Estimated by a model fitted to DFT

According to ML-r2SCAN, Zr_Cd–V_Cd pair with charge 0 in zinc-blende CdTe has an activation energy for migration of 1.34 eV. According to estimated r2SCAN, vacancy-assisted C on O sites (with V_O) in charge state -2 in La2O3 (hexagonal) has an energy barrier for diffusion (excluding formation) of 2.43 eV. At the surrogate r2SCAN level, N migration by the interstitial mechanism in Ga2O3 [C2/m] (β-phase, charge -1) shows an energy barrier for diffusion (excluding formation) of 1.55 eV. According to estimated HSE06, zirconium hopping via vacancies in AlAs [F-43m] (zinc-blende, on Al's site, paired with a vacancy of Al, charge -2) has a migration barrier of 2 eV. According to ML-predicted HSE06, I migration by the vacancy mechanism in Al2O3 [C2/m] (θ-phase, on O's site, paired with a vacancy of O, charge +1) has a rate-limiting migration barrier of 4.4 eV. According to estimated r2SCAN, vacancy-assisted Al on Si sites (with V_Si) in TiSi2 [Fddd] (C54) has an activation energy for migration of 1.13 eV. According to ML-predicted r2SCAN, vacancy-mediated Cd diffusion in Si [Fd-3m] (diamond-cubic, on Si's site, paired with a vacancy of Si, charge 0) has a long-range migration barrier of 1.81 eV. According to ML-estimated r2SCAN, migration of interstitial Cr in AlN [P63mc] (wurtzite, charge +2) has a hopping barrier for long-range diffusion of 2.23 eV.